ML-r2SCAN gives Ca₇In₂Bi₅As₆ in P6₃/mcm a cohesive energy per atom of 3.3 eV/atom.

ML-r²SCAN+rVV10 predicts that C4H4N6S4Zn in P63/mmc has a cohesive energy per atom of 4.4 eV/atom.

ML-r2SCAN gives Ti₂InGa₂ in Cmmm a cohesive energy per atom of 3.9 eV/atom.

ML-r²SCAN+rVV10 predicts that Zn₇P₃ON₉ in Pmc2₁ has a cohesive energy per atom of 4.1 eV/atom.

ML-r2SCAN predicts that C₉H₁₂F₉OP in P2₁/m has a cohesive energy per atom of 4.4 eV/atom.

ML-r2SCAN gives K2CsFeO3 in P-1 a cohesive energy per atom of 3.8 eV/atom.

ML-r2SCAN predicts that Ti₂RhCu₃ in Amm2 has a cohesive energy per atom of 4.7 eV/atom.

ML-r2SCAN predicts that Fr2Li4MoO6 in P-3m1 has a cohesive energy per atom of 4.4 eV/atom.